## trigonal Sb2Te(0001)/zinc-blende AlSb(111)B contact, fit 2
ML-r²SCAN+rVV10 with HSE06 band edges results
remark: this method failed a lab check
Schottky barrier height for electrons: 1.2 eV